Surrogate-model predictions

According to ML-estimated r2SCAN+rVV10, P63/mmc Hf(0001) on P-6m2 WC(11-20) has an ideal work of separation (W_sep) of 4.97 J/m2.

According to ML-estimated r2SCAN+rVV10, a film of tetragonal MnPd(110) on hexagonal V2AlC(0001) has an ideal work of separation (W_sep) of 4.22 J/m2.

According to ML-estimated r2SCAN+rVV10, a film of orthorhombic SrGd2O4(001) on cubic HfO2(110) has an ideal work of separation (W_sep) of 1.74 J/m2.

At the ML-estimated r2SCAN+rVV10 level, P63/mmc Nb2GaC(0001) on P63/mmc ZrNi3(10-10) shows an ideal work of separation (W_sep) of 5.17 J/m2.

At the ML-estimated r2SCAN+rVV10 level, a film of tetragonal ZnF2(110) on tetragonal LuVO4(100) shows an ideal work of separation (W_sep) of 1.17 J/m2.

At the ML-estimated r2SCAN+rVV10 level, a film of B2 NdCd(110) on hexagonal Na3Sb(10-10) (remark: this method failed a lab check: work of separation) shows an ideal work of separation (W_sep) of 0.74 J/m2.

At the ML-estimated r2SCAN+rVV10 level, a film of CsCl-type ErMg(111) on orthorhombic Pd2B(010) shows an ideal work of separation (W_sep) of 3.54 J/m2.

At the ML-estimated r2SCAN+rVV10 level, P4/nmm TaMoN(001) on I-42m V3S(110) shows an ideal work of separation (W_sep) of 3.43 J/m2.

According to ML-estimated r2SCAN+rVV10, a film of cubic Si(111) on orthorhombic Ca3GeO(121) has an ideal work of separation (W_sep) of 1.89 J/m2.

According to ML-estimated r2SCAN+rVV10, a film of monoclinic Ca3V2O8(100) on rhombohedral CdCN2(01-12) has an ideal work of separation (W_sep) of 1.06 J/m2.

According to ML-estimated r2SCAN+rVV10, a film of δ-TaNi3(010) on rhombohedral Ti2O3(0001) has an ideal work of separation (W_sep) of 2.82 J/m2.

According to ML-estimated r2SCAN+rVV10, a film of orthorhombic Ru2Si(010) on cuprite Cu2O(110) (remark: this method failed a lab check: work of separation) has an ideal work of separation (W_sep) of 2.35 J/m2.

According to ML-estimated r2SCAN+rVV10, a film of tetragonal V8N(110) on rhombohedral Sr2NBr(10-14) (remark: this method failed a lab check: work of separation) has an ideal work of separation (W_sep) of 1.75 J/m2.

According to ML-estimated r2SCAN+rVV10, a film of tetragonal Ti5Se4(110) on hexagonal Sc5Ge3(0001) has an ideal work of separation (W_sep) of 1.69 J/m2.

According to ML-estimated r2SCAN+rVV10, a film of B2 ThTe(100) on cubic YMg(110) has an ideal work of separation (W_sep) of 2.06 J/m2.

According to ML-estimated r2SCAN+rVV10, a film of orthorhombic Ni3B(001) on MgCu2-type YNi2(100) has an ideal work of separation (W_sep) of 4.34 J/m2.

At the ML-estimated r2SCAN+rVV10 level, Fd-3m YIr2(110) on Fm-3m ZrB12(100) shows an ideal work of separation (W_sep) of 4.28 J/m2.

According to ML-estimated r2SCAN+rVV10, a film of 3C-Ag(111) on cubic CoGa(110) has an ideal work of separation (W_sep) of 2.34 J/m2.

At the ML-estimated r2SCAN+rVV10 level, P63/mmc LaSeF(10-10) on P63/mmc YSF(10-10) shows an ideal work of separation (W_sep) of 0.71 J/m2.

At the ML-estimated r2SCAN+rVV10 level, a film of face-centered cubic Al(100) on L12-ordered CuAu3(110) shows an ideal work of separation (W_sep) of 2.91 J/m2.

According to ML-estimated r2SCAN+rVV10, a film of rhombohedral KLaO2(10-14) on normal spinel MgIn2S4(100) has an ideal work of separation (W_sep) of 0.73 J/m2.

At the ML-estimated r2SCAN+rVV10 level, In(101)/LaGaO3(010) (orthorhombic perovskite type) (remark: this method failed a lab check: a work of adhesion's change between two substrates) shows a separation work of 1.59 J/m2.

At the ML-estimated r2SCAN+rVV10 level, a film of hexagonal NiSb(10-10) on α-CaF2(111) (remark: this method failed a lab check: work of separation) shows an ideal work of separation (W_sep) of 0.22 J/m2.

At the ML-estimated r2SCAN+rVV10 level, a film of tetragonal PbClF(001) on cubic AgBr(111) shows an ideal work of separation (W_sep) of 0.33 J/m2.

According to ML-estimated r2SCAN+rVV10, P63/mcm Y5Ge3(10-10) on P4/mbm Ta3B2(110) has an ideal work of separation (W_sep) of 4.03 J/m2.

At the ML-estimated r2SCAN+rVV10 level, Fm-3m Pd(100) on Fm-3m Au(111) shows an ideal work of separation (W_sep) of 2.95 J/m2.

According to ML-estimated r2SCAN+rVV10, a film of orthorhombic Ta5B6(010) on cubic InSb(100) (remark: this method failed a lab check: work of separation) has an ideal work of separation (W_sep) of 2.29 J/m2.

According to ML-estimated r2SCAN+rVV10, a film of tetragonal Tb2O2Te(101) on rhombohedral Sr2NBr(0001) has an ideal work of separation (W_sep) of 0.38 J/m2.

According to ML-estimated r2SCAN+rVV10, Pm-3m MgPd(110) on Pnma BaH2(001) (remark: this method failed a lab check: work of separation) has an ideal work of separation (W_sep) of 1.05 J/m2.

According to ML-estimated r2SCAN+rVV10, a film of cubic YPt3(100) on cubic YMg(110) has an ideal work of separation (W_sep) of 4.53 J/m2.

According to ML-estimated r2SCAN+rVV10, CuAu(101) on Sr-ended SrZrO3(101) (orthorhombic perovskite structure) (remark: this method failed a lab check: a work of adhesion's change between two substrates) has a separation work of 0.93 J/m2.

At the ML-estimated r2SCAN+rVV10 level, a film of cubic perovskite KMgH3(110) on tetragonal CuBSe2(101) shows an ideal work of separation (W_sep) of 1.21 J/m2.